{"compound": "Sr6In8Ga5Ge2As13", "space_group": "No. 186", "method": "ML-r2SCAN, quasi-harmonic to first order", "average linear CTE at 300 K (r2SCAN) [ppm/°C]": 10.6}
{"compound": "PdGeO4", "space_group": "No. 10", "method": "ML-r2SCAN, quasi-harmonic to first order", "average linear CTE at 300 K (r2SCAN) [ppm/°C]": 6.0}
{"compound": "HfCrC2", "space_group": "No. 166", "method": "ML-r2SCAN, quasi-harmonic to first order", "average linear CTE at 300 K (r2SCAN) [ppm/°C]": 6.6}
{"compound": "PdPt4Au", "space_group": "C2/m", "method": "ML-r2SCAN, quasi-harmonic to first order", "average linear CTE at 300 K (r2SCAN) [ppm/°C]": 10.6}